# ML estimates for possibly hypothetical materials (not first-principles results)

Task: estimate the ML-r2SCAN result for hexagonal SrPd3AuAl (P-6m2).
Answer: abs. cross section per particle volume (small sphere in water, 400–700 nm) 22.2 μm²/μm³

Q: What does ML-r2SCAN give for orthorhombic Rh2TlBi (Pmc21)?
A: The abs. cross section per particle volume (small sphere in water, 400–700 nm) is 15.4 μm²/μm³.

Task: estimate the ML-r2SCAN result for orthorhombic Pd2Ag5Ga5 (Pmmm).
Answer: abs. cross section per particle volume (small sphere in water, 400–700 nm) 16.1 μm²/μm³

Q: What does ML-r2SCAN give for SrPtNi2Zn2 (Imma)?
A: The abs. cross section per particle volume (small sphere in water, 400–700 nm) is 19.4 μm²/μm³.

Task: estimate the ML-r2SCAN result for rhombohedral MgAl6Ga8 (R-3).
Answer: abs. cross section per particle volume (small sphere in water, 400–700 nm) 4.13 μm²/μm³

Task: estimate the ML-r2SCAN result for cubic LaAu4Ag (F-43m).
Answer: abs. cross section per particle volume (small sphere in water, 400–700 nm) 21.0 μm²/μm³

Q: What does ML-r2SCAN+rVV10 give for monoclinic Y6Sb5Cu (C2/m)?
A: The abs. cross section per particle volume (small sphere in water, 400–700 nm) is 12.5 μm²/μm³.

Task: estimate the ML-r2SCAN result for tetragonal V2RhAg (P4/mmm).
Answer: abs. cross section per particle volume (small sphere in water, 400–700 nm) 11.0 μm²/μm³

Task: estimate the ML-r2SCAN result for tetragonal YZr3Cu16Pt20 (P4/mmm).
Answer: abs. cross section per particle volume (small sphere in water, 400–700 nm) 13.4 μm²/μm³

Q: What does ML-r2SCAN give for hexagonal Sr2Pd8As (P-62m)?
A: The abs. cross section per particle volume (small sphere in water, 400–700 nm) is 18.5 μm²/μm³.

Q: What does ML-r2SCAN give for tetragonal Mn2Zn3Ga8Fe6Ag18 (P42/mnm)?
A: The abs. cross section per particle volume (small sphere in water, 400–700 nm) is 17.1 μm²/μm³.

Q: What does ML-r2SCAN give for cubic NbFeCoSn (F-43m)?
A: The abs. cross section per particle volume (small sphere in water, 400–700 nm) is 7.36 μm²/μm³.